Estimated by a model fitted to DFT

surrogate HSE06 gives Be on Mo's site next to interstitial Cu in bulk 2H-MoS2 a complex binding energy for total charge -1 of 1.51 eV. surrogate HSE06 gives the Hf_Ga-Ta_Ga pair in 3C-GaP a binding energy (positive if they attract) (Hf_Ga(+1) + Ta_Ga(-1) → Hf_Ga–Ta_Ga(0)) of 0.55 eV. ML-predicted HSE06 predicts that C on the Ti site next to Y in place of one Ti atom in anatase TiO2 has a binding energy (positive if they attract) (C_Ti(0) + Y_Ti(+1) → C_Ti–Y_Ti(+1)) of 1.06 eV. ML-estimated HSE06 predicts that As substituting for Si next to Zn replacing a Si atom in 4H-SiC (P63mc) has a binding energy (positive if they attract) (Fermi level at the conduction band's bottom) of 0.91 eV.